crystal	symmetry	system	method	remark	(0/-) level relative to the valence band maximum [eV]
Ca3TmCrO4F7	R-3	interstitial H	ML-HSE06	further charges may be stable; 4f levels left out	3.52
CuAlSe2	I-42d	Al on Se's site	ML-r2SCAN with HSE06 band edges	further charges may be stable	1.71
Cs3Rb3H4Se	P21/c	N on Se's site	ML-HSE06	further charges may be stable	2.72
CdP2	P43212	Ge on P's site	ML-r2SCAN with HSE06 band edges	further charges may be stable	0.78
tetragonal BaSr₄Au₂O₈	I4/mmm, No. 139	hydrogen atom occupying an oxygen lattice site (H_O)	ML-HSE06	further charges may be stable	2.29
tetragonal Zr₂Pt₂GaBi	I-42d, No. 122	tin atom occupying a bismuth lattice site (Sn_Bi)	ML-HSE06	further charges may be stable	0.02
hexagonal Bi₂Ge₃O₉	P6₃/m, No. 176	strontium atom occupying a bismuth lattice site (Sr_Bi)	ML-DD-RSH-CAM	further charges may be stable	1.57
triclinic CaSi₂O₅	-	chlorine atom occupying an oxygen lattice site (Cl_O)	ML-r2SCAN with HSE06 band edges	further charges may be stable	5.46
AgAuO2	P21/c	C on O's site	ML-HSE06	further charges may be stable	1.31
zircon (ZrSiO₄)	-	cobalt atom occupying a zirconium lattice site (Co_Zr)	ML-r2SCAN with HSE06 band edges	further charges may be stable	1.34
orthorhombic GaB₄Sb₅	Imm2, No. 44	native antimony interstitial (Sbᵢ)	ML-HSE06	further charges may be stable	0.47
Zr3TiO8	I-42m	Mn on Zr's site	ML-r2SCAN with HSE06 band edges	further charges may be stable	2.34
triclinic LiAl₂VN₄	P-1, No. 2	native aluminum interstitial (Alᵢ)	ML-r2SCAN with HSE06 band edges	further charges may be stable	3.42
orthorhombic Hf₂N₂S	Immm, No. 71	vanadium atom occupying a hafnium lattice site	ML-r2SCAN with HSE06 band edges	further charges may be stable	1.41
orthorhombic yttrium indate	Ibca, No. 73	yttrium vacancy (V_Y)	ML-HSE06	further charges may be stable	1.56
monoclinic SrSi(PO₄)₂	C2/m, No. 12	praseodymium atom occupying a strontium lattice site (Pr_Sr)	ML-HSE06	further charges may be stable; 4f levels left out	6.65